Predictions of a model fitted to DFT for materials that may not exist (not first-principles results)

When the rhombohedral AlF₃(101̄1)/α-BiTaO₄(110) heterojunction is calculated with ML-r2SCAN+rVV10 with HSE06 band edges, the VBM of AlF₃ relative to BiTaO₄ is -3.50 eV. When the orthorhombic YAlO₃(001)/monoclinic SrGeO₃(101̄) heterojunction, coincidence cell 2 is calculated with ML-r2SCAN+rVV10 with HSE06 band edges, the VBM of YAlO₃ relative to SrGeO₃ is 0.81 eV.